Values estimated by a neural network for materials that may not exist (not calculations):

| Crystal | Functional | Interfacial dipole [eV] |
|---|---|---|
| Fm-3m SrF2(110) on I4/mmm XeF2(110) | ML-r²SCAN+rVV10 | 0.09 |
| ThO2 (110)/MgTe (11-20) stack | ML-r²SCAN+rVV10 | -2.84 |
| CsF (100)/Ba4As2O (001) stack | ML-r²SCAN+rVV10 | -1.65 |
| CoAl (111)/ZnO (10-10) stack | ML-r²SCAN+rVV10 | -0.23 |